ML-r²SCAN gives YMg (P2$_1$/m, monoclinic) an imaginary part of the interband dielectric function at 2 eV of 18.6.
ML-r²SCAN predicts that ZnCuSeS (R3m, rhombohedral) has an imaginary part of the interband dielectric function at 2 eV of 0.67.
ML-r²SCAN gives SrMgCuZn2 (Imm2) an imaginary part of the interband dielectric function at 2 eV of 7.6.
ML-r²SCAN predicts that Zr4Pd7Ge6 (Im-3m) has an imaginary part of the interband dielectric function at 2 eV of 21.3.